La₅Mg₁₀Zn₃Rh₂ (space group P2/m) by ML-r²SCAN => imaginary part of the relative permittivity at 633 nm 18.5
MgZrRu₄Zn₂ (space group P4/mmm) by ML-r²SCAN => imaginary part of the relative permittivity at 633 nm 14.6